# Properties predicted by machine learning

When Ga diffusion via vacancies in Sr3In4Ga2As6 [P2/m] (ion charge: 3, path: the easiest) is calculated with ML-HSE06 on a learned potential's paths, the E_m is 1.46 eV.
We ran ML-HSE06 on a learned potential's paths on Sr diffusion via vacancies in Sr2Ta6O15(TeO3)2 [C2/m] (ion charge: 2, path: the easiest) and found that its E_m is 3.06 eV.
We ran ML-r2SCAN+rVV10 on a learned potential's paths on Si migration by the interstitial mechanism in La6Al2SiS14 [P3] (charge: 2, path: the easiest) and found that its E_m is 0.85 eV.
When Ir diffusion via vacancies in NiIrTaTe2 [P6_3mc] (path: the easiest) is calculated with ML-r2SCAN on a learned potential's paths, the E_m is 2.39 eV.
We ran ML-r2SCAN+rVV10 on a learned potential's paths on S diffusion via vacancies in LaAcAsS [R3m] (path: the easiest) and found that its E_m is 2.88 eV.
When O diffusion via vacancies in MoSn7O16 [Immm] (ion charge: -2, path: the easiest) is calculated with ML-r2SCAN on a learned potential's paths, the E_m is 1.35 eV.
When S diffusion via vacancies in Te6S3O20 [Pm] (ion charge: 2, path: the easiest) is calculated with ML-r2SCAN on a learned potential's paths, the E_m is 1.95 eV.
We ran ML-r2SCAN on a learned potential's paths on V migration by the vacancy mechanism in VCr3B8 [Cm] (path: the easiest) and found that its E_m is 3.82 eV.
When F migration by the interstitial mechanism in EuOF [P4/nmm] (path: the easiest) is calculated with ML-r2SCAN+rVV10 on a learned potential's paths, the E_m is 0.33 eV.
We ran ML-r2SCAN on a learned potential's paths on Sr diffusion via vacancies in Sr3MnO4 [Pmn2_1] (ion charge: 2, path: the easiest) and found that its E_m is 1.00 eV.
We ran ML-r2SCAN on a learned potential's paths on Pt interstitial migration in ZrPt2B [P6_222] (path: the easiest) and found that its E_m is 0.54 eV.
We ran ML-r2SCAN+rVV10 on a learned potential's paths on La diffusion via vacancies in La2FSe [P4/mmm] (path: the easiest) and found that its E_m is 1.15 eV.
When In interstitial migration in Ga7InP8 [F-43m] (ion charge: 3, path: the easiest) is calculated with ML-HSE06 on a learned potential's paths, the E_m is 0.91 eV.
We ran ML-r2SCAN on a learned potential's paths on Be interstitial migration in Be5Ge2Si3N10 [C222] (ion charge: 2, path: the easiest) and found that its E_m is 1.08 eV.
When Se interstitial migration in Rb5BeTlHgSe6 [R3m] (path: the easiest) is calculated with ML-r2SCAN+rVV10 on a learned potential's paths, the E_m is 0.53 eV.
We ran ML-HSE06 on a learned potential's paths on As migration by the interstitial mechanism in Al4SbAs3 [P-43m] (path: the easiest) and found that its E_m is 0.91 eV.
When Ba diffusion via vacancies in Ba2Mg [Pnma] (path: the easiest) is calculated with ML-r2SCAN on a learned potential's paths, the E_m is 0.31 eV.
When Ra interstitial migration in Ra3Sc2O5S [P4/mmm] (ion charge: 2, path: the easiest) is calculated with ML-r2SCAN on a learned potential's paths, the E_m is 0.18 eV.
We ran ML-r2SCAN on a learned potential's paths on Rh migration by the interstitial mechanism in Y3Rh2Ge [I4/m] (path: the easiest) and found that its E_m is 0.61 eV.
We ran ML-r2SCAN on a learned potential's paths on O migration by the vacancy mechanism in OsO2Br2 [I4/mmm] (path: the easiest) and found that its E_m is 1.19 eV.
We ran ML-r2SCAN+rVV10 on a learned potential's paths on F migration by the vacancy mechanism in K2PtF4 [P4/mmm] (charge: -1, path: the easiest) and found that its E_m is 0.45 eV.
We ran ML-r2SCAN on a learned potential's paths on B diffusion via vacancies in YIr4B4 [P4_2/nmc] (path: the easiest) and found that its E_m is 1.99 eV.
We ran ML-r2SCAN on a learned potential's paths on O interstitial migration in Ba3GeO [Pm-3m] (ion charge: -2, path: the easiest) and found that its E_m is 0.50 eV.
We ran ML-r2SCAN+rVV10 on a learned potential's paths on Bi migration by the vacancy mechanism in Li7BiS2 [P41212] (charge: 2, path: the easiest) and found that its E_m is 1.50 eV.